Surrogate-model predictions

monoclinic hafnium dioxide, barium–nickel defect pair (Ba_Hf–Ni_i) | surrogate DFT-HSE06 | association energy for Ba_Hf^× + Ni_i^•• → (Ba_Hf-Ni_i)^•• (positive if bound): 0.75 eV
CuAu-I ordered InGaAs2 [P-4m2], Zr on In's site next to interstitial Co, an ordered alloy | surrogate DFT-HSE06 | association energy for Zr_In^• + Co_i^• → (Zr_In-Co_i)^•• (positive if bound): -0.23 eV
gallium(III) nitride, scandium–titanium defect pair (ScGa–TiGa) | estimated DFT-HSE06 | association energy for neutral defects (positive if bound): 0.13 eV
monoclinic gallia, molybdenum–zirconium defect pair (MoGa–ZrGa) | ML-DFT-HSE06 | association energy for Mo_Ga^•• + Zr_Ga^• → (Mo_Ga-Zr_Ga)^••• (positive if bound): -0.67 eV
alpha-quartz silicon dioxide, barium–hydrogen defect pair (Ba_Si–H_i) | ML-estimated DFT-HSE06 | association energy for Ba_Si^• + H_i^• → (Ba_Si-H_i)^•• (positive if bound): 1.19 eV
bixbyite indium sesquioxide [Ia-3, No. 206], tantalum–yttrium defect pair (TaIn–YIn) | ML-DFT-HSE06 | association energy for Ta_In^•• + Y_In^× → (Ta_In-Y_In)^•• (positive if bound): 0.12 eV
HZO [Pc, No. 7], manganese–zirconium defect pair (MnZr–ZrHf), ordered alloy phase | ML-estimated DFT-HSE06 | association energy for Mn_Zr′ + Zr_Hf^× → (Mn_Zr-Zr_Hf)′ (positive if bound): 0.14 eV
zircon (ZrSiO4), calcium–oxygen defect pair (Ca_Zr–O_i) | ML-DFT-HSE06 | association energy for Ca_Zr′′ + O_i^• → (Ca_Zr-O_i)′ (positive if bound): 1.59 eV
theta-aluminium oxide [C2/m, No. 12], beryllium–sodium defect pair (BeAl–NaAl) | ML-predicted DFT-HSE06 | association energy for Be_Al^× + Na_Al^• → (Be_Al-Na_Al)^• (positive if bound): 1.11 eV
diamond (carbon), bromine–fluorine defect pair (Br_C–F_i) | estimated DFT-HSE06 | association energy for Br_C^••• + F_i′ → (Br_C-F_i)^•• (positive if bound): 3.89 eV
silicon, iron–tellurium defect pair (FeSi–TeSi) | surrogate DFT-HSE06 | association energy for Fermi level at the conduction band minimum (positive if bound): 0.84 eV
CaF2 [Fm-3m], interstitial F next to interstitial Li | surrogate DFT-HSE06 | association energy for F_i^× + Li_i^• → (F_i-Li_i)^• (positive if bound): 0.17 eV
rhombohedral lanthanum aluminum oxide, rhenium–carbon defect pair (Re_La–C_i) | ML-DFT-HSE06 | association energy for Fermi level in the middle of the gap (positive if bound): 1.66 eV
gallium(III) arsenide, complex of chlorine at an interstitial site and vanadium at an interstitial site | estimated DFT-HSE06 | association energy for neutral defects (positive if bound): 1.44 eV
aluminum nitride, magnesium–strontium defect pair (MgAl–SrAl) | ML-predicted DFT-HSE06 | association energy for neutral defects (positive if bound): 0.82 eV
indium(III) phosphide, hydrogen–potassium defect pair (H_i–K_i) | ML-DFT-HSE06 | association energy for H_i′ + K_i^• → (H_i-K_i)^× (positive if bound): 0.68 eV
IGZO [P2/m, No. 10], beryllium–vacancy defect pair (BeIn–VZn), ordered alloy phase | ML-estimated DFT-HSE06 | association energy for Be_In′ + V_Zn′′ → (Be_In-V_Zn)′′′ (positive if bound): -0.48 eV
wurtzite ZnO [P63mc], C on O's site next to F on O's site | estimated DFT-HSE06 | association energy for C_O′ + F_O^• → (C_O-F_O)^× (positive if bound): 0.63 eV
anatase TiO2 [I41/amd], As on O's site next to Ca on Ti's site | ML-estimated DFT-HSE06 | association energy for As_O′ + Ca_Ti′′ → (As_O-Ca_Ti)′′′ (positive if bound): -0.31 eV
zircon-type hafnium orthosilicate, aluminum–vacancy defect pair (AlSi–VHf) | ML-predicted DFT-HSE06 | association energy for Al_Si′ + V_Hf′′ → (Al_Si-V_Hf)′′′ (positive if bound): -0.16 eV
zinc telluride, calcium–tin defect pair (CaZn–SnZn) | estimated DFT-HSE06 | association energy for Ca_Zn^× + Sn_Zn^•• → (Ca_Zn-Sn_Zn)^•• (positive if bound): 0.08 eV
Si2N2O [Cmc21], Be on Si's site next to a vacancy of Si | ML-estimated DFT-HSE06 | association energy for Be_Si′ + V_Si^× → (Be_Si-V_Si)′ (positive if bound): 1.59 eV
bixbyite yttrium(III) oxide, silicon–carbon defect pair (Si_Y–C_i) | ML-predicted DFT-HSE06 | association energy for Si_Y^• + C_i^× → (Si_Y-C_i)^• (positive if bound): 1.87 eV
monoclinic ZrO2 [P21/c], Cd on Zr's site next to Te on O's site | ML-DFT-HSE06 | association energy for neutral defects (positive if bound): 3.51 eV